Surrogate-model predictions

Within ML-r2SCAN+rVV10, the interface between TiN(001) and MoSi2(110) (remark: this method has passed no lab check, and failed one on pairs that react) is found to have a work of separation of 1.95 J m-2. Pm-3m ScPt(111) on F-43m AlP(100) was studied in ML-r2SCAN+rVV10 (remark: this method failed a lab check: work of separation), where its work of separation equals 2.33 J m-2. Within ML-r2SCAN+rVV10, Al(100) (Fm-3m)/LaMg(100) (Pm-3m) is found to have a work of separation of 2.21 J m-2. I4/mcm CoSn2(101) on Fm-3m YP(100) was studied in ML-r2SCAN+rVV10, where its work of separation equals 0.82 J m-2. Within ML-r2SCAN+rVV10, Nb(110) (Im-3m)/PdSe(100) (P42/mbc) (remark: this method failed a lab check: work of separation) is found to have a work of separation of 3.79 J m-2. Within ML-r2SCAN+rVV10, Nb5Si3(100) (I4/mcm)/Ta(100) (Im-3m) is found to have a work of separation of 4.38 J m-2. Pm-3m TmIn3(111) on 4H SiC(0001)A was studied in ML-r2SCAN+rVV10 (remark: this method failed a lab check: work of separation), where its work of separation equals 3.58 J m-2. Within ML-r2SCAN+rVV10, Co2AlSi2(01-11) (P-3m1)/LiZnN(110) (F-43m) (remark: this method failed a lab check: work of separation) is found to have a work of separation of 1.98 J m-2. Within ML-r2SCAN+rVV10, Pt3Ge(112) (I4/mcm)/FePt(100) (P4/mmm) is found to have a work of separation of 3.9 J m-2. Within ML-r2SCAN+rVV10, MnAl(201) (P4/mmm)/La2SiO5(100) (P21/c) (remark: this method failed a lab check: work of separation) is found to have a work of separation of 1.31 J m-2. Within ML-r2SCAN+rVV10, Zr5Te4(110) (I4/m)/ScPd3(100) (Pm-3m) is found to have a work of separation of 2 J m-2. Within ML-r2SCAN+rVV10, Cu(110) (Fm-3m)/Ni3P(110) (I-4) is found to have a work of separation of 2.91 J m-2. LuRh2(100) (Fd-3m)/TiSi2(021) (Cmcm) was studied in ML-r2SCAN+rVV10, where its work of separation equals 3.98 J m-2. NiMnSb(110) (F-43m)/TiC(100) (Fm-3m) was studied in ML-r2SCAN+rVV10, where its work of separation equals 2.11 J m-2. In(110) (I4/mmm)/Nb2Se(100) (C2/m) was studied in ML-r2SCAN+rVV10, where its work of separation equals 1.42 J m-2. Sn(110) (I41/amd)/Al2O3(0001) (R-3c) was studied in ML-r2SCAN+rVV10 (remark: this method failed a lab check: work of separation), where its work of separation equals 0.74 J m-2. Within ML-r2SCAN+rVV10, TiRe(100) (Pm-3m)/In2Si2O7(010) (C2/m) (remark: this method failed a lab check: work of separation) is found to have a work of separation of 3.1 J m-2. Within ML-r2SCAN+rVV10, Fe(100) (Im-3m)/Pt2Si(112) (I4/mmm) is found to have a work of separation of 3.8 J m-2. Within ML-r2SCAN+rVV10, CoSn(20-21) (P6/mmm)/HfC(100) (Fm-3m) is found to have a work of separation of 2.02 J m-2. Within ML-r2SCAN+rVV10, the interface between Pd(111) and Si-terminated V3Si(111) (remark: this method has passed no lab check, and failed one on pairs that react) is found to have a work of separation of 4.49 J m-2. Within ML-r2SCAN+rVV10, Pd2B(010) (Pnnm)/ZrPtGe(001) (Pnma) is found to have a work of separation of 2.9 J m-2. SnS(100) (Pnma)/Nd2O2Se(0001) (P-3m1) was studied in ML-r2SCAN+rVV10, where its work of separation equals 0.51 J m-2. the interface between RuAl(110) and MgWO4(−111) was studied in ML-r2SCAN+rVV10 (remark: this method failed a lab check: a work of adhesion's change between two substrates), where its work of separation equals 1.24 J m-2. Ag2F(10-10) (P-3m1)/KAuO2(010) (Pmmm) was studied in ML-r2SCAN+rVV10 (remark: this method failed a lab check: work of separation), where its work of separation equals 0.63 J m-2. Within ML-r2SCAN+rVV10, Ti8C5(01-15) (R-3m)/Na(110) (Im-3m) is found to have a work of separation of 1.14 J m-2. Li(110) on NiSi2(111) (fluorite structure) was studied in ML-r2SCAN+rVV10 (remark: this method has passed no lab check, and failed one on pairs that react), where its work of separation equals 2.22 J m-2. Pnma PtSi(100) on P-4m2 InGaAs2(100) [zincblende (110)] was studied in ML-r2SCAN+rVV10 (remark: this method failed a lab check: work of separation), where its work of separation equals 1.9 J m-2. Within ML-r2SCAN+rVV10, V(100) (Im-3m)/ScNiBi(110) (F-43m) (remark: this method failed a lab check: work of separation) is found to have a work of separation of 2.57 J m-2. La2O2S(01-11) (P-3m1)/NaErS2(10-14) (R-3m) was studied in ML-r2SCAN+rVV10, where its work of separation equals 1.06 J m-2. Within ML-r2SCAN+rVV10, Rh(110) (Fm-3m)/SrTiO3(110) (Pm-3m) (remark: this method failed a lab check: work of separation) is found to have a work of separation of 1.66 J m-2. Mo3Te4(10-11) (R-3)/Nb5Si3(100) (I4/mcm) was studied in ML-r2SCAN+rVV10, where its work of separation equals 1.91 J m-2. Within ML-r2SCAN+rVV10, I4/mmm Y2BiO2(103) on P-6m2 WC(10-10) is found to have a work of separation of 1.46 J m-2.